Machine-learning estimates, not calculations

Task: estimate the ML-predicted HSE06 result for the In–O complex (In_Hf–O_i) in monoclinic hafnium oxide [P21/c].
Answer: association energy (isolated defects minus complex) for In_Hf^{1-} + O_i^{0} → (In_Hf-O_i)^{1-} 0.18 eV

Task: estimate the ML-predicted HSE06 result for the Co–Cu complex (Co_i–Cu_i) in c-silicon.
Answer: association energy (isolated defects minus complex) for EF = Ev + Eg/2 -0.17 eV

Task: estimate the estimated HSE06 result for the Ga–Li complex (Ga_C–Li_i) in 4H-silicon carbide.
Answer: association energy (isolated defects minus complex) for Ga_C^{1+} + Li_i^{1+} → (Ga_C-Li_i)^{2+} 0.24 eV

Task: estimate the ML-HSE06 result for the Br–Si complex (Br_O–Si_Zr) in ordered Hf0.5Zr0.5O2 [Pc] (ordered alloy phase).
Answer: association energy (isolated defects minus complex) for Br_O^{1-} + Si_Zr^{0} → (Br_O-Si_Zr)^{1-} 1.59 eV

Q: What does ML-predicted HSE06 give for the Li–Mg complex (Li_Al–Mg_Al) in alpha-alumina [R-3c]?
A: The association energy (isolated defects minus complex) for neutral defects is 0.87 eV.

Task: estimate the ML-HSE06 result for the Mg–Zr complex (Mg_Zr–Zr_i) in monoclinic zirconia.
Answer: association energy (isolated defects minus complex) for n-type limit, EF = Ec 0.47 eV

Task: estimate the ML-HSE06 result for the As–F complex (As_C–F_C) in diamond (carbon).
Answer: association energy (isolated defects minus complex) for neutral defects 5.73 eV

Task: estimate the estimated HSE06 result for the Mn–vacancy complex (Mn_Ga–V_Ga) in zinc-blende gallium arsenide.
Answer: association energy (isolated defects minus complex) for neutral defects 0.38 eV

Q: What does ML-estimated HSE06 give for the I–H complex (I_N–H_i) in wurtzite gallium nitride?
A: The association energy (isolated defects minus complex) for I_N^{2+} + H_i^{1-} → (I_N-H_i)^{1+} is 1.7 eV.